C8H5F6NO4Se2 (Fdd2) was studied in ML-r2SCAN+rVV10 shifted to the HSE06 gap, where its direct absorption onset at α = 1 μm⁻¹ equals 4.3 eV.
Tl3AsO3 (P2_1/m) was studied in ML-r2SCAN+rVV10 shifted to the HSE06 gap, where its direct absorption onset at α = 1 μm⁻¹ equals 2.2 eV.
YMn2Pt6O18 (Pm) was studied in ML-r2SCAN+rVV10 shifted to the HSE06 gap, where its direct absorption onset at α = 1 μm⁻¹ equals 1.4 eV.
Si6Sn3P6S26 (P2_1) was studied in ML-r2SCAN shifted to the HSE06 gap with spin–orbit coupling, where its direct absorption onset at α = 1 μm⁻¹ equals 2.8 eV.
ZrNiGe (F-43m) was studied in ML-r2SCAN shifted to the HSE06 gap, where its direct absorption onset at α = 1 μm⁻¹ equals 1.4 eV.
Li8IrO6 (R-3) was studied in ML-r2SCAN shifted to the HSE06 gap, where its direct absorption onset at α = 1 μm⁻¹ equals 1.6 eV.
K2AgF3 (Immm) was studied in ML-r2SCAN shifted to the HSE06 gap, where its direct absorption onset at α = 1 μm⁻¹ equals 5.2 eV.
BaMgTiS4 (P2_1/m) was studied in ML-r2SCAN shifted to the HSE06 gap, where its direct absorption onset at α = 1 μm⁻¹ equals 3.1 eV.
Within ML-r2SCAN shifted to the HSE06 gap, LaZnB5O10 (P2_1/c) is found to have a direct absorption onset at α = 1 μm⁻¹ of 7.3 eV.
Within ML-r2SCAN+rVV10 shifted to the HSE06 gap, Al7Se10 (R32) is found to have a direct absorption onset at α = 1 μm⁻¹ of 3.4 eV.
Within ML-r2SCAN shifted to the HSE06 gap, K2Zr2Sn2O7 (P-3m1) is found to have a direct absorption onset at α = 1 μm⁻¹ of 3.8 eV.
PbC2O2Sb2 (R3c) was studied in ML-r2SCAN shifted to the HSE06 gap, where its direct absorption onset at α = 1 μm⁻¹ equals 2.5 eV.
C16H20P2O6 (P-1) was studied in ML-r2SCAN+rVV10 shifted to the HSE06 gap, where its direct absorption onset at α = 1 μm⁻¹ equals 4.4 eV.
CaCeTa2O8 (I-4m2) was studied in ML-r2SCAN shifted to the HSE06 gap, where its direct absorption onset at α = 1 μm⁻¹ equals 3.5 eV.
Na3OCl (Pm-3m) was studied in ML-r2SCAN shifted to the HSE06 gap, where its direct absorption onset at α = 1 μm⁻¹ equals 3.5 eV.
Within ML-r2SCAN shifted to the HSE06 gap, Lu4TlSbPb2O13 (P-1) is found to have a direct absorption onset at α = 1 μm⁻¹ of 3.1 eV.